Estimated by a model fitted to DFT

monoclinic TaAs2(10-1)/monoclinic Ni3Sn4(001) junction by surrogate r²SCAN+rVV10 → ideal work of separation 1.47 J m-2
cubic Pd13Te3(100)/tetragonal IrO2(110) junction by surrogate r²SCAN+rVV10 → ideal work of separation 2.38 J m-2
cubic MgCu2(111)/rhombohedral InF3(01-12) junction by surrogate r²SCAN+rVV10 (remark: this method failed a lab check: work of separation) → ideal work of separation 2.27 J m-2
P63/mmc LaSeF(0001) on R-3 BaSnF6(11-20) by surrogate r²SCAN+rVV10 → ideal work of separation 0.69 J m-2
cubic MgAg(111)/cubic Li3Sb(111) junction by surrogate r²SCAN+rVV10 (remark: this method failed a lab check: work of separation) → ideal work of separation 1.35 J m-2
tetragonal AgYTe2(001)/cubic CdO(100) junction by surrogate r²SCAN+rVV10 → ideal work of separation 0.91 J m-2
rhombohedral Th3N4(0001)/tetragonal Bi2O2Se(101) junction by surrogate r²SCAN+rVV10 → ideal work of separation 1 J m-2
cubic PmPo(100)/monoclinic Ni5Ge3(100) junction by surrogate r²SCAN+rVV10 → ideal work of separation 2.18 J m-2
hexagonal ZrNi3(10-11)/orthorhombic AlTaO4(010) junction by surrogate r²SCAN+rVV10 (remark: this method failed a lab check: work of separation) → ideal work of separation 2.32 J m-2
tetragonal CoPt(001)/orthorhombic AlGaN2(010) [wurtzite (10-10)] junction by surrogate r²SCAN+rVV10 (remark: this method failed a lab check: work of separation) → ideal work of separation 2.75 J m-2
cubic Mo3Ge(100)/cubic FeSi(100) junction by surrogate r²SCAN+rVV10 (remark: this method failed a lab check: work of separation) → ideal work of separation 4.18 J m-2
tetragonal MnIr(110)/hexagonal Ti3AlC2(0001) junction by surrogate r²SCAN+rVV10 → ideal work of separation 4.93 J m-2